Compound & Space group & Functional & Remark & Result \\
\hline
ZrO$_{2}$ with an Ag$_{3}$Bi overlayer & - & ML-DFT (r2SCAN) & a learned potential made the glass; this method failed a lab check & effective workfunction Φ$_{eff}$ 4.20 eV \\
tetragonal CaCo$_{2}$SnSi & I4mm, No. 107 & ML-DFT (r2SCAN) & - & predicted electronic band gap 0.00 eV \\